Neural-network predictions for possibly hypothetical materials (not first-principles results)

Compound	Space group	Case	Functional	Remark	Result
trigonal F6 Ge1 Mg1(0001) slab	P312, trigonal	from the bulk band edges	ML-hybrid DFT (HSE06)	-	ionization energy 12.06 eV
amorphous Ge0.4Al0.33Sr0.24Ti0.03O1.595	-	-	an ML model of a learned potential	-	density ρ 3.61 g/cc
Si0.71875Ge0.28125/Si0.25Ge0.75 heterojunction on Ge(110)	-	-	ML-HSE06 + SOC	this method failed a lab check	conduction band discontinuity ΔEc (positive if higher in Si0.25Ge0.75) 0.27 eV
RbUOCl4	C2/m	Rb migration by the vacancy mechanism, charge: 2, path: the easiest	ML-r2SCAN on a learned potential's paths	-	migration barrier Em 0.77 eV